Surrogate-model predictions

Task: estimate the ML-predicted r²SCAN+rVV10 result for GeSe(001) covered by La2Zr2O7(110).
Answer: ideal work of separation 0.62 J/m^2

Task: estimate the ML-predicted r²SCAN+rVV10 result for Cmcm La3TaO7(001) on Cc Cu2GeSe3(010).
Answer: ideal work of separation 1.04 J/m^2

Task: estimate the ML-predicted r²SCAN+rVV10 result for AcOCl(001) covered by ScAs(100) (remark: this method failed a lab check: work of separation).
Answer: ideal work of separation 0.29 J/m^2

Task: estimate the ML-predicted r²SCAN+rVV10 result for Ni2Si(101) covered by AuSn(10-10).
Answer: ideal work of separation 2.05 J/m^2

Q: What does ML-predicted r²SCAN+rVV10 give for ZrC(100) covered by Cr2AlC(0001)?
A: The ideal work of separation is 3.67 J/m^2.

Q: What does ML-predicted r²SCAN+rVV10 give for Im-3m Li(110) on P6/mmm CoSn(0001)?
A: The ideal work of separation is 2.02 J/m^2.

Task: estimate the ML-predicted r²SCAN+rVV10 result for tetragonal ZrO2(101) covered by Bi2Ru2O7(111) (remark: this method failed a lab check: work of separation).
Answer: ideal work of separation 2.26 J/m^2

Task: estimate the ML-predicted r²SCAN+rVV10 result for P6/mmm YB2(10-10) on C2/m MgMoO4(110) (remark: this method failed a lab check: work of separation).
Answer: ideal work of separation 2.14 J/m^2